# Learned estimates of DFT results for possibly hypothetical materials (not first-principles results)

ML-r2SCAN shifted to the HSE06 gap run on AgGeBO4 [I-4] finished: refractive index at 589 nm = 1.8
ML-r2SCAN+rVV10 shifted to the HSE06 gap run on LaAcO2(O2) [C2/m] finished: refractive index at 589 nm = 2.0
ML-r2SCAN shifted to the HSE06 gap + SOC run on FrP2IO8 [C2/m] finished: refractive index at 589 nm = 2.0
ML-r2SCAN shifted to the HSE06 gap run on RaTe3O8 [C2/c] finished: refractive index at 589 nm = 2.1
ML-r2SCAN+rVV10 shifted to the HSE06 gap run on HgGa2TeSe3 [P1] finished: refractive index at 589 nm = 3.3
ML-r2SCAN shifted to the HSE06 gap run on Ba3ScRu2O9 [P1] finished: refractive index at 589 nm = 2.5
ML-r2SCAN shifted to the HSE06 gap run on PtSi3P4 [I-42m] finished: refractive index at 589 nm = 4.8
ML-r2SCAN shifted to the HSE06 gap run on Li2Cr2TiS6 [C2/m] finished: refractive index at 589 nm = 3.6